compound & space group & case & method & remark & result \\
\hline
orthorhombic V$_{5}$ScC$_{2}$ & Immm & - & ML-r²SCAN & - & predicted band gap 0.00 eV \\
orthorhombic BaUO$_{3}$ & Imma & - & ML-HSE & - & predicted band gap 2.70 eV \\
amorphous La$_{0.41}$Al$_{0.36}$Se$_{0.23}$ & - & - & ML-r²SCAN & a learned potential made the glass & static relative permittivity ε$_{r}$ 19.9 \\
tetragonal Cs$_{2}$SrEuSb$_{2}$ & P-4m2 & - & ML-HSE06 with spin-orbit coupling & - & predicted band gap 1.77 eV \\
hexagonal La$_{5}$Al$_{5}$Ge & P-6m2 & - & ML-PBEsol with spin–orbit coupling & - & electron-phonon resistivity at 300 K 137 μΩ-cm \\
La$_{2}$O$_{3}$ (0001) (A-type sesquioxide structure) covered by CuAu (101) & - & - & ML-r²SCAN+rVV10 & this method failed a lab check & W$_{sep}$ 0.91 J m⁻² \\
monoclinic Li$_{5}$Hf$_{2}$F$_{13}$ & C2/m & - & ML-r²SCAN & without LO-TO splitting & highest optical phonon frequency at Γ 621 cm^-1 \\
monoclinic CuSi$_{3}$NiO$_{8}$ & P2$_{1}$ & - & ML-r²SCAN+U, with HSE06's ε∞ & - & ε$_{s}$ 5.31 \\
monoclinic Er$_{2}$Ta$_{4}$Nb & C2 & - & ML-r²SCAN+rVV10 & - & shear modulus μ 39.2 GPa \\
rhombohedral RaTcF6 (10-10) surface & R-3, no. 148 & from the bulk band edges & ML-r²SCAN & - & ionization potential 7.11 eV \\
P63/mmc Ru(10-10) on Pm-3m SrTiO3(100), fit 2 & - & - & ML-r²SCAN+rVV10 & this method failed a lab check & W$_{sep}$ 2.18 J m⁻² \\
HfSiO$_{4}$ covered by crystalline CdTa & - & - & ML-r²SCAN & a learned potential made the glass; this method failed a lab check & metal gate effective work function 4.01 eV \\
Be8GeSi2Sb2Se7 & P-4m2 & temperature: 300 & ML-r²SCAN & - & lattice contribution to the thermal conductivity at 300 K (directional average, single isotope per element, r2SCAN + BTE) 67 W/m-K \\
TaMoN (001)/SiC$_{2}$N$_{4}$ (100) Schottky contact & - & - & ML-r²SCAN+rVV10 with HSE06 band edges & this method failed a lab check & Schottky barrier Φ$_{n}$ 2.76 eV \\
orthorhombic CaMgGeSr & Pmmm & - & ML-r²SCAN+rVV10 & - & intraband plasma frequency 2.98 eV \\
β-Ga$_{2}$O$_{3}$ (100)–MgCu$_{2}$ interface & - & - & ML-r²SCAN with HSE06 band edges & this method failed a lab check & Schottky barrier Φ$_{n}$ 0.21 eV \\